# Machine-learning estimates for possibly hypothetical materials

Compound	Symmetry	Method	ε2^inter(0.5 eV)
La7Mg8Ni2Ir14Pb	I4/mmm, tetragonal	ML-r2SCAN	68
GeBiAsPAu6	P6/m	ML-r2SCAN	68
Nb2Rh	I4/mmm	ML-r2SCAN	80
La3Bi7	Cmmm	ML-r2SCAN+rVV10	88